Approximate values from a learned model for possibly hypothetical materials (not calculations):

[ML-r2SCAN+rVV10] La3NO3 (P2_1/c): electron band mass = 1.1 m_0
[ML-RPBE] scandium niobate (C2/m), (100) slab: RPBE-calculated nitrogen adsorption energy ΔE_N* = 2.7 eV
[ML-DFT-r2SCAN] CuCa2La (Cmcm): plasma energy = 2.2 eV
[ML-RPBE] Cr3V4Al2Mn (I4/mmm), (114) slab: RPBE-calculated adsorption energy E_ads for CO = -2.1 eV
[ML-r2SCAN+D3] amorphous Ge31As11Te41Se17 (at.%) (remark: a learned potential made the glass): formation energy per atom (ΔEf) = 0.0 eV/atom
[ML-DFT-r2SCAN] Pu2Ni2O7 (Pmm2): hole effective mass mh* = 5 m_0
[ML-r2SCAN with HSE06 band edges] V24Bi7AsO72 (C2), O_{i}, Δμ at the growth limit of lowest defect ΔHf (remark: further charges may be stable): defect formation energy at mid-gap = 1.5 eV
[ML-DFT-r2SCAN] trimanganese carbide (Pnma): average linear thermal expansion coefficient at 300 K = 12 ppm/K
[ML-RPBE] Ga2Pt2Mn (Pmmn), (001) slab: RPBE-calculated hydrogen adsorption energy ΔE_H* = -0.1 eV
[ML-DFT-r2SCAN] Ni3Nb5 (I4/mcm), (102) slab: work function Φ = 4.1 eV
[ML-DFT-r2SCAN] Ti4AlN5 (I-42d): plasma energy = 5.1 eV
[ML-DFT-r2SCAN] BiCu5Y3P2 (Imm2): predicted energy gap = 0.0 eV